Surrogate-model predictions

formula, theory, remark, work of separation [J m-2]
Pm-3m Ti3InN(110) on I41/amd Sn(100), surrogate r2SCAN+rVV10, -, 3.07
MgAu(111)/Si3Ge(110) [diamond structure (100)], surrogate r2SCAN+rVV10, this method failed a lab check: work of separation, 2.14
NdSb(100)/tetragonal YSi2(001), surrogate r2SCAN+rVV10, -, 1.15
LaSe(100)/Na(100), surrogate r2SCAN+rVV10, -, 0.48
hexagonal Co(0001)/KHgF3(110), surrogate r2SCAN+rVV10, this method failed a lab check: work of separation, 1.71
Ti3B4(001)/LiRhO2(0001), surrogate r2SCAN+rVV10, this method failed a lab check: work of separation, 1.61
BaAg5(10-10)/TiSb2(101), surrogate r2SCAN+rVV10, -, 1.4
Mg(0001) on SrF2(110) (fluorite structure), surrogate r2SCAN+rVV10, this method failed a lab check: a work of adhesion's change between two substrates, 0.41
PtCoO2(01-12)/LaMg2(110), surrogate r2SCAN+rVV10, -, 3.14
Pm-3m PaIr3(110) on Fd-3m ZnAl2O4(110), surrogate r2SCAN+rVV10, this method failed a lab check: work of separation, 2.2
Mo3Ga(111)/TlErS2(0001), surrogate r2SCAN+rVV10, this method failed a lab check: work of separation, 1.49
Pt2Ge(11-21)/Zr3Al3C5(0001), surrogate r2SCAN+rVV10, -, 3.35